Properties predicted by machine learning for materials that may not exist:

Crystal, Space group, Theory, Vibrational Helmholtz free energy at 600 K [meV per atom]
ZnAlO(PaO4), "C2/c, No. 15", ML-r2SCAN+U, -52
CoNiPSe, "Cmc2_1, No. 36", ML-r²SCAN, -113
AlCuSi10GeTe4Se12, P3, ML-r²SCAN, -156
olivine-type NaErGeO4, -, ML-r²SCAN, -56